These calculated values have been blurred a little, so none is exact.

The short answer is that the approximate DFT-HSE06 binding energy E<sub>b</sub> (positive means attraction) for p-type limit, E<sub>F</sub> = E<sub>v</sub> for Cl on O's site next to F on O's site in wurtzite ZnO (P63mc) is -0.4 eV.
The approximate DFT-r2SCAN prediction for the binding energy E<sub>b</sub> (positive means attraction) for (Mg<sub>Zr</sub>-V<sub>O</sub>)<sup>0</sup> formed from Mg<sub>Zr</sub><sup>-2</sup> + V<sub>O</sub><sup>+2</sup> of the complex formed by an O monovacancy and a Mg-on-Zr substitution in monoclinic ZrO<sub>2</sub> (P2<sub>1</sub>/c) is about 1.93 eV.
Note on substitutional Fe on the Al or In site at the In<sub>0.5</sub>Al<sub>0.5</sub>As/InP(001) heterointerface (1.43 x 10^14 cm^-2): shift in band alignment of In<sub>0.5</sub>Al<sub>0.5</sub>As with respect to InP with approximate DFT-r2SCAN is about 0.0 eV.
The approximate r2SCAN+rVV10 result for the work per unit area to rigidly separate the interface of the 1L-MoSSe (S side down)/Mo(100) interface (remark: the sheet didn't stay whole) is about 2.70 J m-2.
With approximate DFT-HSE06, the binding energy E<sub>b</sub> (positive means attraction) for n-type limit, E<sub>F</sub> = E<sub>c</sub> for the complex formed by a Te-on-As substitution and a Te-on-As substitution in CuAu-I ordered In<sub>0.5</sub>Ga<sub>0.5</sub>As (P-4m2, ordered alloy structure) is about -0.1 eV.
The approximate r2SCAN+rVV10 with HSE06 band edges value of the valence-band offset (LaYO<sub>3</sub> minus SnS) for a LaYO<sub>3</sub>(100)/SnS(100) stack is about -2.23 eV.
As for the junction between Bi<sub>0.5</sub>La<sub>0.5</sub>AlO<sub>3</sub> and SrGeO<sub>3</sub> grown on SrGeO<sub>3</sub>(001) (remark: this method failed a lab check: barrier for electrons), the conduction-band offset (SrGeO<sub>3</sub> minus La<sub>0.5</sub>Bi<sub>0.5</sub>AlO<sub>3</sub>) with approximate dielectric-dependent hybrid + spin-orbit coupling comes out at -2.14 eV.
For an InN(10-10)/MgF<sub>2</sub>(101) stack, approximate r2SCAN+rVV10 with HSE06 band edges gives the valence-band offset (InN minus MgF<sub>2</sub>) as about 3.6 eV.
Approximate DFT-HSE06 binding energy E<sub>b</sub> (positive means attraction) for neutral defects for the complex formed by an Al monovacancy and a Sr-on-La substitution in rhombohedral LaAlO<sub>3</sub> (remark: the host may rearrange around Sr_La–v_Al(0)): 1.2 eV.
The activation barrier for 3D migration (upper bound) that approximate DFT-r2SCAN assigns to migration of the S interstitial in 4H-SiC (q=0) is 1.59 eV.
For a system consisting of the complex formed by a Sn-on-Hf substitution and a Sn-on-Hf substitution in baddeleyite-type HfO<sub>2</sub>, the approximate PBE0 binding energy E<sub>b</sub> (positive means attraction) for (Sn<sub>Hf</sub>-Sn<sub>Hf</sub>)<sup>+1</sup> formed from Sn<sub>Hf</sub><sup>0</sup> + Sn<sub>Hf</sub><sup>+1</sup> is about 0.00 eV.
